Q: What does ML-r2SCAN give for Ti and Si on each other's sites in Ti5Si3 [I4/mcm] (charge: 0)?
A: The total energy change on exchanging the positions of two nearby atoms is 3.2 eV.

Task: estimate the ML-r2SCAN result for the Zn–Ta exchange defect in Zn4Ta2O9 [P-3c1] (charge: 0).
Answer: total energy change on exchanging the positions of two nearby atoms 1.4 eV

Task: estimate the ML-r2SCAN result for the Ti–B exchange defect in ZrTi2B4O12 [C2] (charge: 0).
Answer: total energy change on exchanging the positions of two nearby atoms 1.7 eV

Task: estimate the ML-r2SCAN result for the Cu–Ge exchange defect in copper germanium sulphide [Cmc21] (charge: 0).
Answer: total energy change on exchanging the positions of two nearby atoms 1.9 eV

Task: estimate the ML-r2SCAN result for the Ca–Y exchange defect in CaY2O4 [Pnma] (charge: 0).
Answer: total energy change on exchanging the positions of two nearby atoms 0.8 eV

Task: estimate the ML-r2SCAN result for the In–Sn exchange defect in Y3PtIn3Sn2 [P-62m] (charge: 0).
Answer: total energy change on exchanging the positions of two nearby atoms 0.3 eV

Task: estimate the ML-r2SCAN result for Ag and Sr on each other's sites in Sr2Ag3Sn [Pmc21] (charge: 0).
Answer: total energy change on exchanging the positions of two nearby atoms 1.7 eV

Task: estimate the ML-r²SCAN+rVV10 result for the Y–Se exchange defect in Ba4Y9Al7Te10Se18 [Fdd2] (charge: 0).
Answer: total energy change on exchanging the positions of two nearby atoms 5.8 eV